Estimated by a model fitted to DFT

monoclinic HfO2 (space group P21/c), Ta on Hf's site next to W on Hf's site by ML-hybrid DFT (HSE06) (remark: shallow levels aren't counted) → (2-/-) CTL above the VBM 5.34 eV